crystal, space group, system, theory, remark, result
Hf3Na4B2O11, "P-1, no. 2", -, ML-HSE06, -, electronic dielectric constant 3.04
tetragonal CuAlSe2(110)/cubic CdTe(110), -, -, ML-r2SCAN+rVV10, this method failed a lab check, ideal work of separation 0.26 J m-2
ZrSr4Ge3O12, "C2, no. 5", -, ML-HSE06, -, electronic dielectric constant 3.30
Mn3CaZr2, "P63/mmc, no. 194", -, ML-r2SCAN, -, modulus of elasticity in shear 38.5 GPa
OsK2O4(010), "Amm2, no. 38", from the bulk band edges, ML-HSE06, -, VBM depth below vacuum 4.85 eV
LiRb2ZnCl5, I4/mcm, -, ML-r2SCAN+rVV10, -, effective mass of a hole (m*h) 3.24 m_0
cubic Gd2O3(110)/rhombohedral NdAlO3(11-20), -, -, ML-r2SCAN+rVV10, this method failed a lab check, ideal work of separation 1.70 J m-2
Si39GaC39As, "P1, no. 1", -, ML-r2SCAN, -, modulus of elasticity in shear 199 GPa
ZrNb2C, Cmmm, -, ML-r2SCAN, -, ħω_p 4.33 eV
VRh3 on CdTe(001), -, -, ML-r2SCAN with HSE06 band edges, this method failed a lab check, electron injection barrier 0.60 eV
VSc2N3, "Immm, no. 71", "neutral N-site vacancy, N-rich", ML-r2SCAN, -, E_f 2.61 eV
face-centered tetragonal In, -, dilute Ta impurity, ML-r2SCAN, -, enthalpy of dissolution of the solute from its elemental form 1.89 eV
Zn5SrS6, "C2/m, no. 12", -, ML-r2SCAN+rVV10, -, E_f -1.08 eV/atom
Ta2Zn4O9, "P21, no. 4", Ti-on-Zn substitution, ML-HSE06, further charges may be stable, (0/+) charge transition level above the VBM 4.18 eV
SrMg2O4, P4/mnc, (100) surface, ML-r2SCAN, -, VBM depth below vacuum 4.42 eV
Mg3Mo7O24, R3, -, ML-r2SCAN+U+rVV10 and HSE06, -, static k value 6.6